{"compound": "Sr3Pd2Au4", "space_group": "C2/m", "method": "ML-DFT (r2SCAN)", "Drude plasma frequency [eV]": 4.08}
{"compound": "LiCaGe3Pd2", "space_group": "P1", "method": "ML-DFT (r2SCAN)", "Drude plasma frequency [eV]": 4.01}
{"compound": "W4ReSi10", "space_group": "I4/mmm", "method": "ML-DFT (r2SCAN)", "Drude plasma frequency [eV]": 3.21}
{"compound": "CePtZn", "space_group": "Pnma", "method": "ML-DFT (r2SCAN)", "Drude plasma frequency [eV]": 2.70}
{"compound": "Al4GeAs3", "space_group": "P-43m", "method": "ML-r2SCAN, from the Fermi surface", "mean plasma energy ħω_p [eV]": 3.17}
{"compound": "MoNb3V8", "space_group": "P3m1", "method": "ML-DFT (r2SCAN)", "Drude plasma frequency [eV]": 2.59}
{"compound": "Y₃Ir₂Al₉", "space_group": "Immm", "method": "ML-DFT (r2SCAN)", "Drude plasma frequency [eV]": 2.91}
{"compound": "CaCr₂Ag₃", "space_group": "Cmcm", "method": "ML-DFT (r2SCAN)", "Drude plasma frequency [eV]": 2.77}